Ag<sub>2</sub>SnTeSe<sub>2</sub> (space group Cmc2<sub>1</sub>), Sb atom occupying a Sn lattice site (Sb<sub>Sn</sub>) by ML-DD-RSH-CAM (remark: further charges may be stable) -> charge-state transition level (−1/0) referenced to the VBM 0.7 eV
Ba<sub>3</sub>Mo<sub>2</sub>H<sub>12</sub>C<sub>6</sub>O<sub>11</sub> (space group P4/mmm), As atom occupying a Mo lattice site (As<sub>Mo</sub>) by ML-r2SCAN with HSE06 band edges (remark: further charges may be stable) -> charge-state transition level (−1/0) referenced to the VBM 1.7 eV
Li<sub>2</sub>PdO<sub>2</sub> (space group Immm), interstitial H atom (H<sub>i</sub>) by ML-DD-RSH-CAM (remark: further charges may be stable) -> charge-state transition level (−1/0) referenced to the VBM 3.5 eV
Cd<sub>2</sub>Si<sub>2</sub>AsP<sub>3</sub> (space group C2), C atom occupying an As lattice site (C<sub>As</sub>) by ML-r2SCAN with HSE06 band edges (remark: further charges may be stable) -> charge-state transition level (−1/0) referenced to the VBM 0.0 eV